Surrogate-model predictions

{"formula": "zinc-blende GaAs", "case": "Si on Ga's site next to interstitial Fe", "xc": "estimated HSE06", "binding energy (positive if they attract) (between neutral defects) [eV]": 0.08}
{"formula": "HfO2", "sg": "Pca21", "case": "Ca_Hf-N_i pair", "xc": "ML-HSE06", "binding energy (Fermi level at the host's own trapped hole's level) [eV]": 0.06}
{"formula": "β-Ga2O3", "case": "Si on Ga's site next to interstitial Na", "xc": "ML-estimated HSE06", "binding energy with the Fermi level at mid-gap [eV]": -0.39}
{"formula": "bixbyite Sc2O3", "case": "first-neighbour pair formed by a vacancy left by a missing Sc atom and substitutional Be on the Sc site", "xc": "ML-estimated HSE06", "energy released by the reaction Be_Sc(-1) + v_Sc(0) → Be_Sc–v_Sc(-1) [eV]": 0.89}
{"formula": "diamond cubic Si", "sg": "Fd-3m", "case": "H_Si-Si_i pair", "xc": "ML-HSE06", "fixed-charge binding energy for H_Si(-1) + Si_i(0) → H_Si–Si_i(-1) [eV]": 2.95}
{"formula": "diamond-cubic Ge", "sg": "Fd-3m", "case": "Lu on Ge's site next to interstitial N", "xc": "ML-predicted HSE06", "binding energy (positive if they attract) (Lu_Ge(-1) + N_i(+1) → Lu_Ge–N_i(0)) [eV]": 1.09}
{"formula": "4H-SiC", "sg": "P63mc", "case": "Al occupying one Si site immediately neighbouring Ge at a site normally held by C", "xc": "ML-predicted HSE06", "complex binding energy for total charge +1 [eV]": 0.94}
{"formula": "wurtzite GaN", "sg": "P63mc", "case": "Fe_Ga-Ga_i pair", "xc": "ML-predicted HSE06", "binding energy (positive if they attract) (Fermi level at the conduction band's bottom) [eV]": 1.95}